compound	method	remark	n-type barrier height [eV]
P63/mmc Ti3Al(10-10) on F-43m ZnSe(110)	ML-r2SCAN+rVV10 with HSE06 band edges	this method failed a lab check	0.5